a-Ge65In4Zr31 was studied in ML-r2SCAN+rVV10 (remark: a learned potential made the glass), where its average bond length d_avg equals 2.718 angstrom.

a triclinic Ga4Cu3As3P6Se12(010) slab (space group P-1, no. 2) (from the bulk band edges) was studied in ML-hybrid DFT (HSE06), where its E_vac − E_CBM equals 3.99 eV.

Within ML-DFT (r2SCAN), orthorhombic Pd6RhGa5 (space group Immm, no. 71) is found to have a min. plasma freq. of 3.67 eV.

rhombohedral Ba4N2HBr (space group R-3m, no. 166) (300 K) was studied in ML-DFT (r2SCAN), where its phonon frequency at which cumulative κ_lat reaches 90% of the total equals 168 cm^-1.